Estimates, from a fitted model

Columns: ML-estimated band gap [eV]; ML-estimated energy of formation [eV/atom]; ML-estimated thermal conductivity λ [W m⁻¹ K⁻¹]; ML-estimated coefficient of linear thermal expansion [×10⁻⁶ K⁻¹]
Pb0.8Sr0.2S, 1.19 -0.9 0.93 19.5
Yb2CdO4, 4.11 -3.0 4.13 7.4
wolframite-type NaSc(WO4)2, 4.16 -2.7 3.04 9.6
Pt0.9Pd0.1Se2, 0.87 -0.35 4.31 10.6
MnCu2O3, 1.08 -1.2 4.85 10.3
In3As2P0.96N0.04, 0.58 -0.30 9.8 5.0
Rb4ErSb3S8, 1.99 -1.1 0.61 22.7
Ta0.001W0.999Se2 (#194), 1.53 -0.65 31.5 8.0